# Surrogate-model predictions for real and hypothetical materials

Formula; Space group; Theory; Remark; Result
InGaAs (In fraction 0.875)/Zn0.375Cd0.1875Mg0.4375S0.6875Se0.3125, (110) orientation, at the in-plane lattice constant of Ge; -; ML-HSE06 with spin–orbit coupling; this method failed a lab check; conduction band discontinuity ΔEc (positive if higher in the second layer) 0.69 eV
NbAu2/Ga2AsP(110) Schottky junction; -; ML-r2SCAN; -; interfacial energy γ 1.12 J/m2
Ni/Ge(110) Schottky junction; -; ML-r2SCAN with HSE06 band edges; this method failed a lab check; φBn 0.57 eV
YZn2Au3; P4/mmm; ML-r2SCAN; -; ΔHf -0.52 eV atom⁻¹